Calculated results with some random noise added

- HfO₂ (Pca2₁, no. 29), magnesium on the hafnium site paired with tantalum on the hafnium site: approximate hybrid DFT (HSE06) (remark: some electrons of Mg_Hf–Ta_Hf(-6) may be the host's own; Mg_Hf–Ta_Hf(-6) may not be converged; some electrons of Mg_Hf–Ta_Hf(-7) may be the host's own; Mg_Hf–Ta_Hf(-7) may not be converged) transition level below conduction band (-6/-7) -0.12 eV